Machine-learning estimates, not calculations

an ε-GaSe(0001)/tetragonal Na2HgO2(001) stack was studied in ML-predicted r²SCAN+rVV10, where its work of separation W_sep equals 0.24 J m-2.

P4/mmm FeNi(100) on Pnma GeS(100) was studied in ML-predicted r²SCAN+rVV10 (remark: this method failed a lab check: work of separation), where its work of separation W_sep equals 2.06 J m-2.

a monoclinic TiO(001)/tetragonal FePt(101) stack was studied in ML-predicted r²SCAN+rVV10, where its work of separation W_sep equals 3.03 J m-2.

Within ML-predicted r²SCAN+rVV10, a CsCl-type ErMg(111)/trigonal ZrS2(0001) stack (remark: this method failed a lab check: work of separation) is found to have a work of separation W_sep of 2.22 J m-2.

Within ML-predicted r²SCAN+rVV10, a tetragonal Pt2Si(112)/orthorhombic La2TiO5(100) stack (remark: this method failed a lab check: work of separation) is found to have a work of separation W_sep of 1.69 J m-2.

a cubic Xe(111)/cubic CuI(111)B stack was studied in ML-predicted r²SCAN+rVV10, where its work of separation W_sep equals 0.17 J m-2.

Within ML-predicted r²SCAN+rVV10, the CoAl(110)/B-terminated AlB2(0001) interface (remark: this method has passed no lab check, and failed one on pairs that react) is found to have a work of separation W_sep of 3.49 J m-2.

Within ML-predicted r²SCAN+rVV10, Pbcn V2C(010) on I41/a SrZnF4(101) (remark: this method failed a lab check: work of separation) is found to have a work of separation W_sep of 2.4 J m-2.

a hexagonal MnSb(10-11)/cubic ScAl3(110) stack was studied in ML-predicted r²SCAN+rVV10, where its work of separation W_sep equals 2.21 J m-2.

a hexagonal LiPd(0001)/zircon-type YVO4(100) stack was studied in ML-predicted r²SCAN+rVV10 (remark: this method failed a lab check: work of separation), where its work of separation W_sep equals 1.6 J m-2.

Within ML-predicted r²SCAN+rVV10, a tetragonal NbP(101)/cubic CuI(110) stack (remark: this method failed a lab check: work of separation) is found to have a work of separation W_sep of 1.42 J m-2.

a tetragonal Ba2CaWO6(101)/rhombohedral CrCl3(0001) stack was studied in ML-predicted r²SCAN+rVV10, where its work of separation W_sep equals 0.38 J m-2.

Within ML-predicted r²SCAN+rVV10, a NaCl-type InTe(100)/cubic antiperovskite Sr3BiN(110) stack (remark: this method failed a lab check: work of separation) is found to have a work of separation W_sep of 0.82 J m-2.

the W(110)/WSi-terminated W5Si3(110) interface was studied in ML-predicted r²SCAN+rVV10 (remark: this method has passed no lab check, and failed one on pairs that react), where its work of separation W_sep equals 5.11 J m-2.

the Cu3Au(111)/rutile-type SiO2(110) interface was studied in ML-predicted r²SCAN+rVV10 (remark: this method failed a lab check: a work of adhesion's change between two substrates), where its work of separation W_sep equals 0.73 J m-2.

Within ML-predicted r²SCAN+rVV10, a bct In(110)/delafossite PtCoO2(0001) stack is found to have a work of separation W_sep of 4.24 J m-2.